Estimates for ideal, clean interfaces

- monoclinic Ni<sub>3</sub>Sn<sub>4</sub>(001) grown on cubic MgPd(100): ML-predicted r2SCAN+rVV10 ideal work of separation 2.72 J/m2
- hexagonal TiSe(10-10) grown on cubic SrTe(100): ML-predicted r2SCAN+rVV10 (remark: this method failed a lab check: work of separation) ideal work of separation 0.32 J/m2